Compound, Functional, Intergranular segregation free energy [eV]
Hg in Cu at 850 K, ML-r²SCAN, -0.51
gold in ruthenium at 600 K, ML-r²SCAN, -0.70
Zn in W at 900 K, ML-r²SCAN, -0.89
Au in Pt at 650 K, ML-r²SCAN, -0.16
S in Ir at 900 K, ML-r²SCAN, -1.80
magnesium in cobalt at 600 K, ML-r²SCAN, -0.53
iron in aluminum at 400 K, ML-r²SCAN, -0.36
Sn in hcp Co at 600 K, ML-r²SCAN, -0.56
magnesium in platinum at 700 K, ML-r²SCAN, 0.04
tin in molybdenum at 600 K, ML-r²SCAN, -0.92
N in Ir at 800 K, ML-r²SCAN, -1.11
rhodium in aluminum at 750 K, ML-r²SCAN, -0.51
gallium in aluminum at 500 K, ML-r²SCAN, -0.24
magnesium in aluminum at 550 K, ML-r²SCAN, -0.32
hydrogen in molybdenum at 550 K, ML-r²SCAN, -0.87
aluminum in tungsten at 600 K, ML-r²SCAN, -0.56